amorphous Te46La45Zr9 oxide was studied in ML-r2SCAN+rVV10 (remark: a learned potential made the glass), where its energy of formation from the elements equals -2.49 eV/atom.
Within ML-r2SCAN with HSE06 band edges, a Ba/AlN(0001) Schottky contact (remark: this method failed a lab check) is found to have a Schottky barrier height for electrons of 1.82 eV.
amorphous ZrO2 with a V3Ag overlayer was studied in ML-DFT-r2SCAN (remark: a learned potential made the glass; this method failed a lab check), where its Φ_m,eff equals 3.92 eV.
Within an ML model of a dielectric-dependent hybrid+SOC, PbTiO3/PbHf0.25Ti0.75O3 on SrTiO3(001) (remark: this method failed a lab check) is found to have a conduction band discontinuity ΔE_c (positive if higher in PbHf0.25Ti0.75O3) of -0.02 eV.
CaSrPt4Sn2 [P-6m2] was studied in ML-DFT-r2SCAN, where its plasma frequency equals 5.61 eV.
Within ML-DFT-r2SCAN, MgZr6Sc3Zn9Pd2 [P21/m] is found to have a shear modulus G of 44.2 GPa.
Al9Ge2O16(BO3) [Cm] was studied in ML-DFT-r2SCAN (remark: without LO-TO splitting), where its highest phonon wavenumber at q = 0 (without LO–TO splitting) equals 1271 cm-1.
GeCd5O2(OH)6Br4 [P1] was studied in ML-GW (G0W0 from HSE06), where its estimated E_g equals 4.45 eV.
Cd3MgSe4 [P-43m] was studied in ML-HSEsol (remark: without LO-TO splitting), where its highest phonon wavenumber at q = 0 (without LO–TO splitting) equals 283 cm-1.
Ga0.6875In0.3125P/GaP on In0.8125Ga0.1875P(110) was studied in ML-HSE06+SOC (remark: this method failed a lab check), where its conduction band discontinuity ΔE_c (positive if higher in GaP) equals -0.05 eV.
Interstitial Se in CsGa3Se5 [P21/c] (growth conditions giving the lowest defect formation energy) was studied in ML-r2SCAN+rVV10 with HSE06 band edges (remark: further charges may be stable), where its defect formation energy with E_F halfway between the VBM and CBM equals 0.94 eV.
An O vacancy in Na3LiZnTeO6 [C2] was studied in ML-r2SCAN with HSE06 band edges (remark: further charges may be stable), where its ε(0/-1) − E_v equals 3.98 eV.
Within ML-r2SCAN+U, Ba2CeTcO6 [Fm-3m] is found to have a shear modulus G of 70 GPa.
Within ML-r2SCAN with hybrid band edges, the amorphous Sc0.7La0.3O1.5/GaN heterojunction (remark: a learned potential made the glass; this method failed a lab check) is found to have an electron barrier height of 1.73 eV.
Within ML-DFT-PBEsol, Ti4In24Sn7Au14 [I422] is found to have a bulk modulus B of 82 GPa.
the (1 0 3) Y3Co2B2N3 surface [I4/mmm] was studied in ML-DFT-r2SCAN, where its surface energy γ equals 1.77 J m⁻².
amorphous Si0.69Sr0.2B0.11O1.75 was studied in ML-r2SCAN+rVV10 (remark: a learned potential made the glass), where its mass density (ρ) equals 2.74 g cm⁻³.
Within ML-DFT-r2SCAN, Ru alloyed with O (T = 650 K) is found to have a ΔG_seg (bulk → GB) of -1.45 eV.
Within ML-DFT-r2SCAN, the (2 1 1) Tm4Ru3Zn surface [Im-3m] is found to have a work function Φ of 3.31 eV.
Within ML-r2SCANh, CdHgBr4Cl2 [I41/acd] is found to have an estimated E_g of 2.59 eV.
Within ML-r2SCAN+rVV10 with HSE06 band edges, cubic CoSi2(110)/tetragonal SnO2(110) (remark: this method failed a lab check) is found to have a Schottky barrier height for electrons of -0.25 eV.
Within ML-r2SCAN+rVV10 with HSE06 band edges, monoclinic Ca3WO6(010) on top of cubic Cu3TaS4(110) is found to have a valence band discontinuity ΔE_v (positive if higher in Ca3WO6) of -2.05 eV.
Within ML-DFT-r2SCAN, Th3TeSeO11 [Pmc21] (remark: without LO-TO splitting) is found to have a highest phonon wavenumber at q = 0 (without LO–TO splitting) of 834 cm-1.
Within ML-DFT-HSE06, TlMnTc2O8 [C2/m] is found to have an estimated E_g of 0.10 eV.